These calculated values have been blurred a little, so none is exact.

The approximate PBE0 result for the binding energy (energy cost of separating the pair) for P_Si^+ + Sn_Si^0 → (P_Si-Sn_Si)^+ of P on Si's site next to Sn on Si's site in alpha-quartz SiO2 (P3221) is 0.26 eV.
The approximate r²SCAN (Ansatz, on a learned potential's structure, grain ang: 15, mesh ang: 48, relaxed ang: 10) data give the GB segregation energy E_seg per defect for a Σ5(210) grain boundary in Ir with Si in hole 1 as about -1.66 eV.
Entry for C on O's site next to a vacancy of O in monoclinic HfO2 (P21/c): approximate r²SCAN (−/2−) double acceptor level above the valence band = 4.15 eV.
Within the approximate r²SCAN with HSE06 band edges approximation, the p-type SBH for Zr in contact with c-BN(110) (remark: this method failed its lab check) takes the value 1.68 eV.
The value we adopt for the approximate PBE0 (3−/4−) transition level above the valence band of a vacancy–vacancy defect pair (Vac_O–Vac_Hf) in ferroelectric orthorhombic hafnium oxide (remark: v_Hf–v_O(-4) may not be converged) is 6.18 eV.
Next is F migration by the interstitial mechanism in GeO2 (P3121, α-quartz, charge +1), where approximate r²SCAN puts the migration barrier along [0 0 1] at about 1.38 eV.
For B_Si at the a-Ti0.33Si0.67/Si contact (sample 3, plane 1, site 2, neighbours: 1 Ti, 4 Si), the E_seg (bulk → site) at the approximate r²SCAN (VASP, relaxed) level of theory is about -0.21 eV.
The ΔE for solute transfer (bulk GaAs → bulk In0.25Ga0.75As) obtained with approximate HSE06 for Sc substituting for Ga or In at the In0.25Ga0.75As/GaAs(001) interface (areal density 1.56 × 10¹⁴ cm⁻²) is about -0.11 eV.
Approximate HSE06 binding energy (energy cost of separating the pair) for neutral defects for As on Ge's site next to B on Ge's site in diamond-cubic Ge (Fd-3m): about 0.4 eV.
Evaluating the migration barrier for 3D diffusion for Br migration by the interstitial mechanism in SiGe (F-43m, ordered zinc-blende, charge +1) (remark: At the highest saddle the closed shell isn't the lowest electronic state) with approximate HSE06 gives 1.9 eV.
